Output of a DFT surrogate for real and hypothetical materials (not simulated directly).

ML-r²SCAN, quasi-harmonic to first order run on SbN (Fm-3m, #225) finished: r²SCAN orientation-averaged coefficient of linear thermal expansion at 300 K = 19 ppm/°C
ML-r²SCAN, quasi-harmonic to first order run on BeMgB14 (Imma, #74) finished: r²SCAN orientation-averaged coefficient of linear thermal expansion at 300 K = 5 ppm/°C
ML-r²SCAN run on Sr3Ca3Y2In2O12 (I4/mmm) finished: average linear thermal expansion coefficient at 300 K = 11 ppm/°C
ML-r²SCAN, quasi-harmonic to first order run on Ti2CaC14S4 (P-1, #2) finished: r²SCAN orientation-averaged coefficient of linear thermal expansion at 300 K = 8 ppm/°C
ML-r²SCAN, quasi-harmonic to first order run on GaAsO3 (P-1, #2) finished: r²SCAN orientation-averaged coefficient of linear thermal expansion at 300 K = 10 ppm/°C
ML-r²SCAN, quasi-harmonic to first order run on SnRa2O4 (I4/mmm, #139) finished: r²SCAN orientation-averaged coefficient of linear thermal expansion at 300 K = 10 ppm/°C
ML-r²SCAN, quasi-harmonic to first order run on Hf4C3Bi2 (R-3m, #166) finished: r²SCAN orientation-averaged coefficient of linear thermal expansion at 300 K = 9 ppm/°C
ML-r²SCAN, quasi-harmonic to first order run on HfSc2C2Br (P63/mmc, #194) finished: r²SCAN orientation-averaged coefficient of linear thermal expansion at 300 K = 9 ppm/°C
ML-r²SCAN, quasi-harmonic to first order run on InZnNi4 (F-43m, #216) finished: r²SCAN orientation-averaged coefficient of linear thermal expansion at 300 K = 14 ppm/°C
ML-r²SCAN, quasi-harmonic to first order run on Ga2Ni3As (Pnma, #62) finished: r²SCAN orientation-averaged coefficient of linear thermal expansion at 300 K = 13 ppm/°C
ML-r²SCAN run on BGa7As8 (F-43m) finished: average linear thermal expansion coefficient at 300 K = 6 ppm/°C
ML-r²SCAN run on Sc5Rh2 (P63/mmc, #194) finished: average linear thermal expansion coefficient at 300 K = 11 ppm/°C